Estimated by a model fitted to DFT

* monoclinic ZrO2 [P21/c], Ni on Zr's site next to Sr on Zr's site: ML-predicted HSE06 (remark: shallow levels aren't counted) transition level below conduction band (+1/0) 4.76 eV
* beta-Ga2O3, Fe atom occupying a Ga site paired with an extra, interstitial F atom: ML-estimated HSE06 (remark: shallow levels aren't counted) depth of the -1/-2 level below the CBM 0.12 eV
* hexagonal BN, Li on B's site next to Se on N's site: estimated HSE06 (remark: shallow levels aren't counted) charge transition level (+1/0) below the conduction band minimum 4 eV
* α-Ge, S_Ge-O_i complex: ML-predicted HSE06 (remark: shallow levels aren't counted) charge transition level (+1/0) below the conduction band minimum 0.45 eV
* wurtzite AlN, nearest-neighbor pair of a H atom at an interstitial site and a Mn_Al substitution: ML-estimated HSE06 (remark: shallow levels aren't counted) distance of the 0/-2 level below the conduction band 1.52 eV
* θ-Al2O3, Cu on Al's site next to Zr on Al's site: ML-estimated HSE06 (remark: shallow levels aren't counted) -1/-2 thermodynamic level below the CBM 0.24 eV
* β-Si3N4 [P63/m], nearest-neighbour pair of S on the N sublattice and Ti occupying one Si site: ML-estimated HSE06 (remark: shallow levels aren't counted) -1/-2 level below the conduction band minimum 0.31 eV
* wurtzite GaN, complex of a single Br atom replacing N and the P-on-N substitution at nearest-neighbour separation: estimated HSE06 (remark: shallow levels aren't counted) charge transition level (+2/0) below the conduction band minimum 0.33 eV
* polar orthorhombic HfO2 [Pca21], nearest-neighbour configuration of W at a site normally held by Hf and Lu at a site normally held by Hf: ML-estimated HSE06 (remark: shallow levels aren't counted) ε(-2/-4) measured down from the conduction band edge 0.81 eV
* zinc-blende GaP [F-43m], Cl_P-Li_i complex: ML-predicted HSE06 (remark: shallow levels aren't counted) transition level below conduction band (+3/+2) 1.28 eV
* SiGe, ordered as zinc blende (the real alloy is random), single H interstitial and a single Si atom replacing Ge on neighbouring sites: ML-HSE06 (remark: shallow levels aren't counted) transition level below conduction band (+1/-1) 0.68 eV